Every entry in this file is a machine-learned estimate of what the listed functional would return, not a calculated or measured result. Some random noise has been added.

In ML-predicted r2SCAN, the segregation energy (minimum dopant energy over interface sites minus its energy within the semiconductor) associated with one O atom in an interstitial position at the boundary between Ge(111) and a film of VRh (relaxed from COD 1523175) (remark: an idealized interface) is -1.5 eV.
For the Sn/Ge(111) heterointerface hosting the vanadium interstitial (remark: an idealized interface), the ML-predicted r2SCAN best-site segregation energy (interface minus semiconductor interior) is -2.39 eV.
[ML-predicted r2SCAN] The interfacial dopant segregation energy for one Al atom in an interstitial position located at the Si(001)/amorphous HfO2 boundary (remark: an idealized interface; a learned potential made the glass) is -5.0 eV.
If ML-predicted r2SCAN is used for substitutional Sn sitting between the Mg film and the Ge(001) surface (remark: an idealized interface), the resulting segregation energy (energy change on moving the dopant from inside the semiconductor to its most stable interface site) is -0.1 eV.
The minimum segregation energy (interface minus semiconductor interior, at the most favourable site) that ML-predicted r2SCAN assigns to interstitial Zn at the interface of ReSi on Si(111) (remark: an idealized interface) is -1.8 eV.
With exchange and correlation described by ML-predicted r2SCAN, the segregation energy for Ni3Ge on Ge(001) with a substitutional P atom at the interface (remark: an idealized interface) is -1.24 eV.
Question: For interstitial Sc at the junction of TaRu and Si(111) (remark: an idealized interface), what is the best-site segregation energy in ML-predicted r2SCAN? Answer: -3.19 eV.
For a system consisting of one C atom in place of a host Si atom placed at the CaGe2-on-Si(111) interface (remark: an idealized interface), the ML-predicted r2SCAN bulk-to-interface transfer energy (dopant energy at the best interface site minus that in the semiconductor) is about -0.1 eV.
With the ML-predicted r2SCAN functional, the interfacial segregation energy (energy at the preferred interface site, taking the semiconductor interior as zero) for an interface between amorphous Dy2O3 and SiGe(001) containing substitutional As (remark: an idealized interface; a learned potential made the glass) works out to about -0.5 eV.
Evaluating the interface segregation energy (referenced to the dopant inside the semiconductor, negative if the best interface site attracts it) for Au at an interstitial site at the interface between In (body-centred tetragonal) and SiGe(001) (remark: an idealized interface) with ML-predicted r2SCAN gives about -3.4 eV.
ML-predicted r2SCAN | Mn at an interstitial site at the interface between Rh2Sb (relaxed from COD 7222905) and Si(110) (remark: an idealized interface) | bulk-to-interface transfer energy (dopant energy at the best interface site minus that in the semiconductor) | -1.93 eV
At the ML-predicted r2SCAN level, the segregation energy (energy change on moving the dopant from inside the semiconductor to its most stable interface site) for the Ti/Ge(110) interface with B on the Ge sublattice (remark: an idealized interface) is -0.5 eV.
The dopant segregation energy (best interface site relative to the semiconductor interior, negative if the interface is preferred) for an extra H atom between lattice sites at the junction of amorphous ErLaO3 and Si(001) (remark: an idealized interface; a learned potential made the glass), according to ML-predicted r2SCAN, is -1.79 eV.
